These calculated values have been blurred a little, so none is exact

Q: What does approximate HSE06 give for a nearest-neighbor pair of a C atom at an interstitial site and Au replacing a Si atom in silicon (remark: Au_Si–C_i(+1) can rearrange into a lower defect; Au_Si–C_i can rearrange into a lower defect)?
A: The +1/0 thermodynamic level (from VBM) is 0.15 eV.

Q: What does approximate HSE06 give for Sn occupying one Ga site next to the Ge_Ga substitutional defect in wurtzite GaN?
A: The charge-neutral pair binding energy is -0.63 eV.

Task: estimate the approximate HSE06 result for the nearest-neighbour configuration of a single N atom replacing C and the C monovacancy in 3C-SiC.
Answer: binding energy (positive if they attract) (Fermi level at the valence band's top) -1 eV

Task: estimate the approximate HSE06 result for Sr on Hf's site next to Ti on Hf's site in HfZrO4 (Pc) (an ordered alloy) (remark: the host may rearrange around Sr_Hf–Ti_Hf(+1); a lower state of Sr_Hf–Ti_Hf(+1) may be missing; the host may rearrange around Sr_Hf(+1)).
Answer: binding energy of the pair in charge state +1 0.72 eV

Task: estimate the approximate HSE06 result for a single C atom replacing O in the first coordination shell of a single Sn atom replacing Ga in β-Ga2O3.
Answer: defect-pair binding energy for C_O(-2) + Sn_Ga(+1) → C_O–Sn_Ga(-1) 1.46 eV

Task: estimate the approximate HSE06 result for one Si atom in place of a host Hf atom in the first coordination shell of one Si atom in place of a host Hf atom in polar orthorhombic HfO2 (remark: the host may rearrange around Si_Hf–Si_Hf(+2)).
Answer: Fermi-level-dependent binding energy at the host's own trapped hole's level 0.94 eV

Q: What does approximate HSE06 give for a vacant O site beside an O vacancy in wurtzite BeO?
A: The transition level above valence band (+2/+1) is 3.92 eV.

Task: estimate the approximate r2SCAN result for interstitially diffusing La in the +3 charge state in SrTiO3 (I4/mcm) (tetragonal) (remark: In r2SCAN a form with the displaced host atom further from the guest, or the host further rearranged, lies up to 0.8 eV below the lowest compact form).
Answer: long-range migration barrier (in all three dimensions) 1.83 eV

Task: estimate the approximate HSE06 result for a nearest-neighbor pair of W in place of one In atom and substitutional Ge on the In sublattice in bixbyite In2O3 (Ia-3).
Answer: thermodynamic charge transition level (+4/+2) from the valence band 2.4 eV

Q: What does approximate HSE06 give for interstitial Pt in the 0 charge state in ZnO (P63mc) (wurtzite)?
A: The migration enthalpy (within the (0 0 1) plane) is 1.67 eV.

Task: estimate the approximate HSE06 result for Si on Ge's site next to Y on Ge's site in quartz-type GeO2 (remark: Si_Ge–Y_Ge can rearrange into a lower defect; Y_Ge can rearrange into a lower defect).
Answer: energy released by the reaction Si_Ge(0) + Y_Ge(-1) → Si_Ge–Y_Ge(-1) 0.44 eV

Q: What does approximate HSE06 give for an extra O atom between lattice sites in the first coordination shell of Si occupying one Al site in corundum (Al2O3) (remark: the host may rearrange around O_i(+2))?
A: The binding energy evaluated at the valence band's top is -0.38 eV.

Q: What does approximate HSE06 give for the V_Se defect and the In_Zn substitutional defect side by side in zinc-blende ZnSe (F-43m)?
A: The energy of the +1/-1 transition below the conduction band bottom is 0.6 eV.

Q: What does approximate HSE06 give for a nearest-neighbor pair of a vacant Ga site and a S atom occupying an As site in zinc-blende GaAs (remark: v_Ga can rearrange into a lower defect)?
A: The binding energy (positive if they attract) (S_As(+1) + v_Ga(-3) → S_As–v_Ga(-2)) is 1.82 eV.

Q: What does approximate HSE06 give for a single Mg atom replacing Si immediately neighbouring one Al atom in place of a host Si atom in β-Si3N4 (remark: the host may rearrange around Al_Si–Mg_Si(+1))?
A: The binding energy (Fermi level at the valence band's top) is 0.43 eV.

Task: estimate the approximate r2SCAN result for Cu_Cd bound to a nearest-neighbour Cd vacancy with charge -2 in CdTe (F-43m) (zinc-blende, unpaired electrons: 1).
Answer: hopping barrier for long-range diffusion (in all three dimensions) 0.78 eV